Estimated by a model fitted to DFT

tetragonal Pd₄Se (001) covered by tetragonal Nb₃Si (100) by ML-predicted r2SCAN+rVV10 => work of separation 4.9 J/m²
ferroelectric orthorhombic ZrO₂ (100) covered by trigonal TiSe₂ (0001) by ML-predicted r2SCAN+rVV10 (remark: this method failed a lab check: work of separation) => work of separation 0.3 J/m²
Im-3m W(100) on I4/mmm Ca4Sb2O(001) by ML-predicted r2SCAN+rVV10 (remark: this method failed a lab check: work of separation) => work of separation 1.7 J/m²
tetragonal ZnSnP₂ (110) covered by orthorhombic Ag₃PS₄ (100) by ML-predicted r2SCAN+rVV10 => work of separation 0.6 J/m²
Pm-3m LaZn(110) on Fm-3m TaN(100) by ML-predicted r2SCAN+rVV10 => work of separation 2.1 J/m²
tetragonal Nb₅Si₃ (110) covered by B2 YAg (111) by ML-predicted r2SCAN+rVV10 => work of separation 2.8 J/m²
β′-TaRu (101) covered by fcc Rh (110) by ML-predicted r2SCAN+rVV10 => work of separation 5.4 J/m²
tetragonal TiGa₃ (001) covered by anti-ThCr2Si2-type Gd₂BiO₂ (001) by ML-predicted r2SCAN+rVV10 => work of separation 2.5 J/m²
tetragonal Sr₄As₂O (001) covered by face-centered cubic Ag (111) by ML-predicted r2SCAN+rVV10 (remark: this method failed a lab check: work of separation) => work of separation 1 J/m²
fcc Co (110) covered by cubic AcH₂ (111) by ML-predicted r2SCAN+rVV10 => work of separation 2.5 J/m²
Pm-3m FeNi3(100) on F-43m YNiSb(110) by ML-predicted r2SCAN+rVV10 (remark: this method failed a lab check: work of separation) => work of separation 3.1 J/m²
CsCl-type NdHg (111) covered by AlB2-type ThNi₂ (0001) by ML-predicted r2SCAN+rVV10 => work of separation 3 J/m²
orthorhombic RuSb₂ (110) covered by rhombohedral MnTiO₃ (0001) by ML-predicted r2SCAN+rVV10 => work of separation 0.7 J/m²
tetragonal Ba₂Nb₅O₉ (001) covered by fcc Cu (111) by ML-predicted r2SCAN+rVV10 => work of separation 1.4 J/m²
rhombohedral Bi₂Se₃ (0001) covered by rock-salt TbN (100) by ML-predicted r2SCAN+rVV10 => work of separation 0.6 J/m²
AlB2-type ThNi₂ (0001) covered by fcc Pb (100) by ML-predicted r2SCAN+rVV10 => work of separation 2.4 J/m²
hexagonal Hf (0001) covered by hexagonal AlB₂ (0001) by ML-predicted r2SCAN+rVV10 => work of separation 5.8 J/m²
Re(0001) on Ta-ended TaN(0001) (tungsten carbide structure) by ML-predicted r2SCAN+rVV10 (remark: this method has passed no lab check, and failed one on pairs that react) => work of separation 6.2 J/m²
cubic LaN (100) covered by tetragonal SnO₂ (100) by ML-predicted r2SCAN+rVV10 => work of separation 1.4 J/m²
α-Al (110) covered by orthorhombic Hf₃AlN (021) by ML-predicted r2SCAN+rVV10 => work of separation 2.8 J/m²
rhombohedral Pd₂₀Te₇ (011̄2) covered by ZrSi2-type HfGe₂ (010) by ML-predicted r2SCAN+rVV10 => work of separation 2.9 J/m²
tetragonal Ta₂Se (001) covered by tetragonal Hf₃Si₂ (110) by ML-predicted r2SCAN+rVV10 => work of separation 2 J/m²
fluorite-type NiSi₂ (110) covered by face-centered cubic Ag (110) by ML-predicted r2SCAN+rVV10 => work of separation 1.8 J/m²
palmierite-type Sr₃V₂O₈ (0001) covered by CsCl-type PrCd (111) by ML-predicted r2SCAN+rVV10 (remark: this method failed a lab check: work of separation) => work of separation 1.5 J/m²